Surrogate-model predictions

formula; system; theory; migration barrier [eV]
3C-silicon carbide; chromium hopping between interstitial positions, charge state 0; ML-estimated r2SCAN; 3.16
zinc-blende ZnTe; sulfur hopping between interstitial positions, charge state 0; estimated HSE06; 0.63
monoclinic hafnium oxide; titanium hopping between interstitial positions, charge state +3; ML-predicted r2SCAN; 2.64